Estimated by a model fitted to DFT

1. HfZrO4 [Pc], F on O's site next to Mn on Hf's site, an ordered alloy: estimated HSE06 (remark: shallow levels aren't counted) transition level above valence band (+1/0) 1.7 eV
2. monoclinic HfO2, Ni replacing a Hf atom next to a Cu_i interstitial: ML-estimated HSE06 (remark: shallow levels aren't counted) +3/+2 level relative to the VBM 0.35 eV